Machine-learning estimates, not calculations

Calculations on InSb (100) [F-43m] deposited on CrSBr (001) [Pmmn] with surrogate r²SCAN+rVV10 yield a work of separation of 0.24 J/m2.
Calculations on Cu (100) [Fm-3m] deposited on BaSiO3 (001) [P2_12_12_1] with surrogate r²SCAN+rVV10 (remark: this method failed a lab check: work of separation) yield a work of separation of 0.69 J/m2.
Calculations on the interface between Al (001) and CaTiO3 (100) with surrogate r²SCAN+rVV10 (remark: this method failed a lab check: a work of adhesion's change between two substrates) yield a work of separation of 1.12 J/m2.
With surrogate r²SCAN+rVV10, we obtain for Fd-3m LaRu2(111) on P63/mmc Re(10-10) a work of separation of 3.46 J/m2.